Within ML-DFT-r2SCAN, tetragonal Au3 Pt1 Zr4 in I4/m is found to have an estimated Eg of 0.00 eV. A fluorine-for-selenium substitution in monoclinic ordered Sn0.75Ge0.25Se in Pm was studied in ML-r2SCAN+rVV10 with HSE06 band edges (remark: further charges may be stable), where its donor level (+1/0) above Ev equals 0.96 eV. trigonal Ag3 Cr2 Ga4 K3 O12 in P-3m1 was studied in ML-r2SCAN+U, where its estimated Eg equals 1.94 eV. A neutral hydrogen-site vacancy in monoclinic C6H11N3 in C2/c (hydrogen-rich environment) was studied in ML-DFT-r2SCAN, where its E_form equals 1.65 eV. a-Ge0.41Pb0.31Se0.28 was studied in ML-r2SCAN+rVV10 (remark: a learned potential made the glass), where its density equals 6.45 g/cm3. Within ML-DFT-r2SCAN, tetragonal C2 Hf1 Rb2 in P4122 (temperature: 300) is found to have a r2SCAN-BTE orientationally averaged lattice thermal conductivity at 300 K in the isotopically pure limit of 2.70 W m⁻¹ K⁻¹. Within ML-r2SCAN+rVV10, Fm-3m PbSe(100) on I-42m Ag2ZnSnS4(001) (remark: this method failed a lab check) is found to have an ideal work of separation of 0.59 J/m^2. Within ML-r2SCAN, quasi-harmonic to first order, rhombohedral B2 Hg1 O6 Zr1 in R-3 is found to have a direction-averaged linear expansion coefficient αL(300 K) computed with the r2SCAN functional of 4.4 ppm/K.